| formula | space group | functional | plasma frequency ωp [eV] |
|---|---|---|---|
| Ca6MgZn4In12 | P1 | ML-r²SCAN | 3.6 |
| Zn3PtRh2La3 | P-62m, #189 | ML-r²SCAN | 3.4 |